Task: estimate the ML-r²SCAN result for CoMn4Al [Cmc21].
Answer: largest spin moment within a sphere 3.63 μB

Q: What does ML-r²SCAN give for Ta6FeTl5 [Immm]?
A: The largest spin moment within a sphere is 2.28 μB.

Task: estimate the ML-r2SCAN+U+rVV10 result for Hg2H7MnO8V [P21/c].
Answer: largest spin moment within a sphere 4.16 μB

Q: What does ML-r²SCAN give for TaCoIr [P63/mmc]?
A: The largest spin moment within a sphere is 0.94 μB.

Task: estimate the ML-r²SCAN result for Ta2Nb18CuSi3C10 [P312].
Answer: largest spin moment within a sphere 0.20 μB

Task: estimate the ML-r²SCAN result for Sc5Ir4Ga [P4/mmm].
Answer: largest spin moment within a sphere 0.29 μB

Q: What does ML-r²SCAN give for GeCo2Si2 [I4/mmm]?
A: The largest spin moment within a sphere is 0.36 μB.

Q: What does ML-r2SCAN+U give for MgV2Ge4IrO12 [P21/c]?
A: The largest spin moment within a sphere is 1.44 μB.

Q: What does ML-r²SCAN give for ZnFe8Cu2Sn14Pt7 [P2/m]?
A: The largest spin moment within a sphere is 2.82 μB.

Q: What does ML-r2SCAN+U give for ZnCrO(PO4) [C2/c]?
A: The largest spin moment within a sphere is 2.38 μB.

Q: What does ML-r²SCAN give for Ca2RuO5 [Pnma]?
A: The largest spin moment within a sphere is 0.94 μB.

Task: estimate the ML-r2SCAN+U result for MgCuAs2O7 [P21/c].
Answer: largest spin moment within a sphere 0.76 μB

Q: What does ML-r²SCAN give for Nb5Al12V2 [I4/mcm]?
A: The largest spin moment within a sphere is 1.06 μB.

Task: estimate the ML-r2SCAN+U result for FrFeNi9S2O22 [P-3].
Answer: largest spin moment within a sphere 3.85 μB

Task: estimate the ML-r2SCAN+U result for Sr5Co2F16 [Ccce].
Answer: largest spin moment within a sphere 3.17 μB

Task: estimate the ML-r2SCAN+rVV10 result for Ga14H14MnN10 [P-1].
Answer: largest spin moment within a sphere 4.05 μB

Task: estimate the ML-r²SCAN result for Dy2Mn3Si5 [P4/mnc] (remark: 4f moments left out).
Answer: largest spin moment within a sphere 2.39 μB

Q: What does ML-r²SCAN give for CoSnSbPd [C2/m]?
A: The largest spin moment within a sphere is 0.75 μB.

Task: estimate the ML-r²SCAN result for RbCrIr4Ru6O24 [P4mm].
Answer: largest spin moment within a sphere 1.72 μB

Q: What does ML-r²SCAN give for Mn2Co5Ge [Pbam]?
A: The largest spin moment within a sphere is 3.31 μB.

Q: What does ML-r²SCAN give for Co2TiIn [Fm-3m]?
A: The largest spin moment within a sphere is 1.35 μB.

Q: What does ML-r²SCAN give for MnGa2Pt4C [Imm2]?
A: The largest spin moment within a sphere is 3.78 μB.

Task: estimate the ML-r²SCAN result for Cr2IrAl [P21/m].
Answer: largest spin moment within a sphere 2.60 μB

Q: What does ML-r2SCAN+U give for CrTaMoO6 [P-42m]?
A: The largest spin moment within a sphere is 2.42 μB.

Q: What does ML-r²SCAN give for La2Hf3ZnGa3Cu3Rh [P-62m]?
A: The largest spin moment within a sphere is 0.20 μB.

Q: What does ML-r²SCAN give for Tb4CoC2 [Cmcm] (remark: 4f moments left out)?
A: The largest spin moment within a sphere is 1.19 μB.

Q: What does ML-r²SCAN give for LaCoSb [F-43m]?
A: The largest spin moment within a sphere is 1.47 μB.

Task: estimate the ML-r²SCAN result for CrPd5Se [P4/mmm].
Answer: largest spin moment within a sphere 3.52 μB

Task: estimate the ML-r2SCAN+rVV10 result for Ti5Co7Ge7W2N7O23 [Amm2].
Answer: largest spin moment within a sphere 2.37 μB

Q: What does ML-r2SCAN+U give for Ba6LuNb2Cr6Sb3O18 [P4/mmm]?
A: The largest spin moment within a sphere is 2.77 μB.

Task: estimate the ML-r2SCAN+U result for Hf3V6O19 [P63/m].
Answer: largest spin moment within a sphere 0.78 μB

Task: estimate the ML-r²SCAN result for Zr2Ge3Co [R-3m].
Answer: largest spin moment within a sphere 0.86 μB